Calculated results with some random noise added

approximate HSE06 hybrid DFT run on polar orthorhombic HfO2 (Pca21), complex formed by a N-on-O substitution and a F-on-O substitution (remark: the host may rearrange around F_O–N_O(+6); F_O–N_O(+6) may not be converged; F_O–N_O(+5) may not be converged) finished: ε(6+/5+) − Ev = 0.59 eV
approximate HSE06 hybrid DFT run on monoclinic ordered Hf0.5Zr0.5O2 (Pc), zirconium–oxygen divacancy, ordered alloy phase (remark: the host may rearrange around v_O–v_Zr(+1); the host may rearrange around v_O–v_Zr(0)) finished: ε(1+/0) − Ev = 1.29 eV
approximate HSE06 hybrid DFT run on GaN, complex formed by a Zn-on-Ga substitution and a Fe-on-Ga substitution finished: ε(0/1-) − Ev = 0.66 eV